Compound, Space group, Theory, E_form [eV per atom]
orthorhombic B2Ba3Mo7O27, Pnma, ML-r²SCAN, -2.44
orthorhombic Na2Sb2Si, Ibam, ML-rev-vdW-DF2, -0.21
Ta5W4, I4/mmm, ML-r2SCAN+rVV10, -0.08
orthorhombic HfIr14V, Cmmm, ML-r²SCAN, -0.33